These calculated values have been blurred a little, so none is exact

monoclinic HfO2 in P21/c, S on O's site next to Zr on Hf's site
functional: approximate hybrid DFT (HSE06)
transition level (2+/0) above Ev: 1.64 eV